Compound	Functional	Remark	Work of separation [J/m²]
Pd(001)/Mg-terminated KMgF$_3$(001)	ML-r2SCAN+rVV10	this method failed a lab check	0.65
Pt(001)/Ti$_5$Si$_3$(10$\bar{1}$0)	ML-r2SCAN+rVV10	this method failed a lab check	5.56
Au(001)/quartz-type GeO$_2$(0001)	ML-r2SCAN+rVV10	this method failed a lab check	0.42
Li(110)/Hf-terminated SrHfO$_3$(101)	ML-r2SCAN+rVV10	this method failed a lab check	1.24